Estimated by a model fitted to DFT

β-Ga2O3, Re_i^+1; ML-r2SCAN; migration barrier: 1.37 eV
LiTaO3 in R3c, migration of interstitial H, rhombohedral, charge -1; ML-predicted r2SCAN; migration barrier: 0.76 eV
germanium, Ni_i carrying total charge +2; ML-predicted HSE06; energy barrier for diffusion (excluding formation): 0.49 eV
ZrO2 in P42/nmc, interstitially diffusing Sb in the -1 charge state, tetragonal; estimated r2SCAN; kinetic barrier to long-range diffusion: 0.94 eV
bixbyite Y2O3, N_i in charge state +1; ML-predicted HSE06; hopping barrier for long-range diffusion: 1.83 eV
MgO, P_Mg–V_Mg complex carrying total charge +1, rock-salt; ML-r2SCAN; migration barrier: 2.99 eV
ZnS in F-43m, Lu migration by the vacancy mechanism, zinc-blende, on Zn's site, paired with a vacancy of Zn, charge -1; estimated r2SCAN; migration enthalpy: 1.59 eV
BN in F-43m, palladium migration by the interstitial mechanism, zinc-blende, charge 0; ML-estimated HSE06; migration barrier: 1.28 eV
zinc-blende GaAs, -2 state of the interstitial O atom; ML-r2SCAN; migration energy: 1.79 eV
GeO2 in P3121, +1 state of interstitial Bi atoms, α-quartz; ML-r2SCAN; migration barrier: 0.79 eV
HfO2, Cr atom at an interstitial site with charge +2, monoclinic; estimated r2SCAN; migration barrier: 2.82 eV
Au in Fm-3m, vacancy-mediated Ga_Au (V_Au partner), fcc; ML-estimated r2SCAN; hopping barrier for long-range diffusion: 0.43 eV